Machine-learning estimates, not calculations

According to surrogate HSE06, a Ta–S defect pair (Ta_Ga–S_As) in ZB GaAs has an association energy ((S_As-Ta_Ga)⁰ from S_As⁺¹ + Ta_Ga⁰ + e⁻, energy cost of separating the pair) of 0.38 eV. At the surrogate r²SCAN level, Crᵢ diffusion in diamond-cubic Si (-1 charge state) shows a migration barrier of 0.79 eV. At the ML-estimated HSE06 level, a Te–N defect pair (Te_C–N_C) in 3C-SiC (F-43m, No. 216) shows an association energy ((N_C-Te_C)⁺² from N_C⁺¹ + Te_C⁺² + e⁻, energy cost of separating the pair) of -0.32 eV. According to surrogate HSE06, a Cl–B defect pair (Cl_S–B_Mo) in molybdenite (MoS₂) (P6₃/mmc, No. 194) has an association energy ((B_Mo-Cl_S)⁰ from B_Mo⁻¹ + Cl_S⁺¹, energy cost of separating the pair) of 1.12 eV. According to ML-HSE06, a Na–K defect pair (Naᵢ–K_Hf) in monoclinic HfO₂ has an association energy ((K_Hf-Naᵢ)⁰ from K_Hf⁻¹ + Naᵢ⁺¹, energy cost of separating the pair) of 0.65 eV. At the ML-estimated r²SCAN level, Si-vacancy-assisted migration of Si-site Cu in fluorite-type CoSi₂ shows a migration barrier of 1.73 eV. According to ML-estimated HSE06, Ruᵢ diffusion in zinc-blende ZnTe (+4 charge state) has a migration barrier of 1.56 eV. According to ML-estimated HSE06, a Ni–Li defect pair (Niᵢ–Liᵢ) in cubic Sc₂O₃ (Ia-3, No. 206) has an association energy ((Liᵢ-Niᵢ)⁺¹ from Liᵢ⁺¹ + Niᵢ⁰, energy cost of separating the pair) of 0.23 eV. According to ML-estimated HSE06, a Mn–Li defect pair (Mnᵢ–Liᵢ) in wurtzite GaN has an association energy (neutral defects, energy cost of separating the pair) of 0.29 eV. At the ML-estimated HSE06 level, an Au–Al defect pair (Au_C–Al_C) in diamond (C) shows an association energy (neutral defects, energy cost of separating the pair) of 4.2 eV. According to ML-predicted HSE06, Cl on N's site next to Sn on Al's site in wurtzite AlN (P63mc) has an association energy (Fermi level at the valence band maximum, energy cost of separating the pair) of -1.44 eV. At the estimated HSE06 level, a Si–Fe defect pair (Si_In–Fe_In) in c-In₂O₃ (remark: shallow levels aren't counted) shows a (+1/+2) thermodynamic transition level above the valence band edge of 0.43 eV. According to estimated HSE06, a C–vacancy defect pair (Cᵢ–Vac_Ge) in zinc-blende SiGe (an ordered alloy) has an association energy ((Vac_Ge-Cᵢ)⁰ from Vac_Ge⁰ + Cᵢ⁰, energy cost of separating the pair) of 3.12 eV. At the ML-estimated r²SCAN level, Br migration by the interstitial mechanism in YF3 (Pnma) (orthorhombic, charge -1) shows a migration barrier of 0.77 eV. According to ML-HSE06, O on N's site next to S on N's site in beta-Si3N4 (P63/m) has an association energy ((O_N-S_N)⁻² from O_N⁻¹ + S_N⁻¹, energy cost of separating the pair) of 1.29 eV. According to ML-estimated HSE06, a Ge–C defect pair (Ge_Al–C_O) in θ-Al₂O₃ (C2/m, No. 12) has an association energy ((C_O-Ge_Al)⁺³ from C_O⁺² + Ge_Al⁺¹, energy cost of separating the pair) of -0.51 eV. According to ML-estimated HSE06, As on W's site next to Cd on W's site in 2H-WS2 (P63/mmc) (remark: shallow levels aren't counted) has a (−2/−1) thermodynamic transition level above the valence band edge of 0.77 eV. At the ML-estimated r²SCAN level, C migration by the interstitial mechanism in MgO (Fm-3m) (rock-salt, charge -2) shows a migration barrier of 2.24 eV. At the ML-HSE06 level, La on Zr's site next to P on Hf's site in HfZrO4 (Pc) (an ordered alloy) shows an association energy (neutral defects, energy cost of separating the pair) of 4.51 eV. According to ML-estimated HSE06, a S–Ba defect pair (S_O–Ba_Y) in cubic Y₂O₃ has an association energy ((Ba_Y-S_O)⁺³ from Ba_Y⁻¹ + S_O⁺⁴, energy cost of separating the pair) of 2.01 eV. According to surrogate HSE06, a vacancy–Ga defect pair (Vac_Zr–Ga_O) in monoclinic ZrO₂ (P2₁/c, No. 14) has an association energy ((Ga_O-Vac_Zr)⁻³ from Ga_O⁺¹ + Vac_Zr⁻⁴, energy cost of separating the pair) of 3.46 eV. According to ML-predicted r²SCAN, Ru-vacancy-assisted migration of Ru-site C in hcp Ru has a migration barrier of 1.56 eV. At the estimated r²SCAN level, Si-vacancy-assisted migration of Si-site Cl in orthorhombic NiSi shows a migration barrier of 1.61 eV. At the estimated HSE06 level, B on In's site next to Ni on In's site in zinc-blende InP (F-43m) (remark: shallow levels aren't counted) shows a (−1/0) thermodynamic transition level below the conduction band edge of 0.99 eV.